Machine-learning estimates, not calculations

YMg(100)/scandium(III) selenide (001)
functional: ML-predicted r²SCAN+rVV10
remark: this method failed a lab check: work of separation
ideal work of separation (W_sep): 1.72 J m⁻²

Pna21 LiB3O5(100) on Pnma YAlO3(100)
functional: ML-predicted r²SCAN+rVV10
ideal work of separation (W_sep): 1.66 J m⁻²

Hf3Si2(100)/tetrapalladium sulfide (110)
functional: ML-predicted r²SCAN+rVV10
ideal work of separation (W_sep): 5.28 J m⁻²

Pmmn Cu3Sn(021) on Pnma Ru2Si(001)
functional: ML-predicted r²SCAN+rVV10
ideal work of separation (W_sep): 3.09 J m⁻²

molybdenum digermanide (001)/tetragonal molybdenum dioxide (100)
functional: ML-predicted r²SCAN+rVV10
ideal work of separation (W_sep): 1.69 J m⁻²

Co(0001) on NaF(001) (rock salt structure)
functional: ML-predicted r²SCAN+rVV10
remark: this method failed a lab check: a work of adhesion's change between two substrates
separation work: 0.38 J m⁻²

Pd2Ge(11-21)/titanium dioxide (100) (P4_2/mnm)
functional: ML-predicted r²SCAN+rVV10
remark: this method failed a lab check: work of separation
ideal work of separation (W_sep): 0.74 J m⁻²

P-4m2 InGaP2(100) [zincblende (110)] on Fd-3m Si(110)
functional: ML-predicted r²SCAN+rVV10
ideal work of separation (W_sep): 2.8 J m⁻²

R-3m Ti5Al2C3(0001) on P-3m1 HfSe2(0001)
functional: ML-predicted r²SCAN+rVV10
remark: this method failed a lab check: work of separation
ideal work of separation (W_sep): 2 J m⁻²

R-3m Sb2Te3(0001) on P-3m1 MgCl2(0001)
functional: ML-predicted r²SCAN+rVV10
ideal work of separation (W_sep): 0.19 J m⁻²

Fm-3m K2Se(111) on I4/mmm Ca4P2O(001)
functional: ML-predicted r²SCAN+rVV10
ideal work of separation (W_sep): 0.49 J m⁻²

barium orthostannate (001)/BaMg2Sb2(0001)
functional: ML-predicted r²SCAN+rVV10
ideal work of separation (W_sep): 1.01 J m⁻²